These calculated values have been blurred a little, so none is exact

approximate HSE06 run on monoclinic HfO2 in P21/c, nearest-neighbour pair of Lu occupying one Hf site and substitutional Lu on the Hf site finished: fixed-charge binding energy (q = -2) = -0.05 eV
approximate HSE06 run on wurtzite GaN, Sn substituting for Ga next to a missing Ga atom finished: binding energy with pair and constituents neutral = 2.88 eV
approximate HSE06 run on α-Al2O3, Hf_Al substitution next to an oxygen interstitial finished: binding energy of the +1 complex = 0.46 eV